ML-r²SCAN predicts that a crystalline V₃HfN₄ gate electrode on Al₂O₃, with 4.5 interfacial O atoms per nm² (remark: a learned potential made the glass; this method failed a lab check) has a Φm,eff of 5.29 eV.

ML-r²SCAN predicts that a HfPb gate electrode on HfO₂ (remark: a learned potential made the glass; this method failed a lab check) has a Φm,eff of 3.62 eV.

ML-r²SCAN gives a GaNb gate electrode on SiO₂ (remark: a learned potential made the glass; this method failed a lab check) a Φm,eff of 4.33 eV.

ML-r²SCAN predicts that a largely disordered LuPt gate electrode on Al₂O₃ (remark: a learned potential made the glass; this method failed a lab check) has a Φm,eff of 3.57 eV.